A fitted model's guesses for materials that may not exist (not simulated directly).

According to ML-r²SCAN shifted to the HSE06 gap, Ba2Ti2Te4O11Cl2 (P-1) has a Δn(589 nm) of 0.179.
According to ML-r²SCAN+rVV10 shifted to the HSE06 gap, LaInSe3 (C2/m) has a Δn(589 nm) of 0.27.
At the ML-r²SCAN shifted to the HSE06 gap level, SrLaAlGeO6 (P4/nmm) shows a Δn(589 nm) of 0.0083.
According to ML-r²SCAN+rVV10 shifted to the HSE06 gap, C36H36N2Sn2 (P-1) has a Δn(589 nm) of 0.48.
At the ML-r²SCAN shifted to the HSE06 gap level, LiCu3AlSbO6 (C2) shows a Δn(589 nm) of 0.167.
At the ML-r²SCAN+rVV10 shifted to the HSE06 gap level, I13H16AgClN2 (P-1) shows a Δn(589 nm) of 0.76.
According to ML-r²SCAN+U shifted to the HSE06 gap, Mg11Ni12Mo6O48 (R3m) has a Δn(589 nm) of 0.34.
According to ML-r²SCAN+rVV10 shifted to the HSE06 gap, KTl3S10 (P21/m) has a Δn(589 nm) of 0.36.
At the ML-r²SCAN+U+rVV10 shifted to the HSE06 gap level, CrSiO3 (C2/c) shows a Δn(589 nm) of 0.059.
At the ML-r²SCAN shifted to the HSE06 gap level, Ba2CuEuSb2F14 (P-1) shows a Δn(589 nm) of 0.32.
At the ML-r²SCAN shifted to the HSE06 gap level, Bi4LiO9 (P2/c) shows a Δn(589 nm) of 0.180.
At the ML-r²SCAN+U+rVV10 shifted to the HSE06 gap level, TlCoInBr6 (C2) shows a Δn(589 nm) of 0.033.
According to ML-r²SCAN+U shifted to the HSE06 gap, Cs2LaNp3O12 (C2/m) has a Δn(589 nm) of 0.048.
According to ML-r²SCAN+U shifted to the HSE06 gap, Fe29InO40 (I-4) has a Δn(589 nm) of 0.137.
According to ML-r²SCAN shifted to the HSE06 gap, Cs2MgZn2S4 (C2/m) has a Δn(589 nm) of 0.056.
At the ML-r²SCAN+rVV10 shifted to the HSE06 gap level, Rb2Ac3CdH7Br8 (P-1) shows a Δn(589 nm) of 0.039.
According to ML-r²SCAN shifted to the HSE06 gap, CdTh(AsO4)2 (I-4m2) has a Δn(589 nm) of 0.094.
At the ML-r²SCAN+rVV10 shifted to the HSE06 gap level, Sr3AlSb2P (Cmce) shows a Δn(589 nm) of 0.36.
At the ML-r²SCAN shifted to the HSE06 gap level, Ba6Y2Al4O15 (C2) shows a Δn(589 nm) of 0.0239.
At the ML-r²SCAN shifted to the HSE06 gap + SOC level, Sr2BiAlS5 (Cmc21) shows a Δn(589 nm) of 0.149.
At the ML-r²SCAN shifted to the HSE06 gap level, BaCu3(P2O7)2 (P21/c) shows a Δn(589 nm) of 0.054.
At the ML-r²SCAN+rVV10 shifted to the HSE06 gap level, Cs2MnSnS4 (I-4) shows a Δn(589 nm) of 0.134.
According to ML-r²SCAN+rVV10 shifted to the HSE06 gap, Sr2CaMgS4 (P-1) has a Δn(589 nm) of 0.0096.
According to ML-r²SCAN+rVV10 shifted to the HSE06 gap, RbLaSe4 (P4/nbm) has a Δn(589 nm) of 0.73.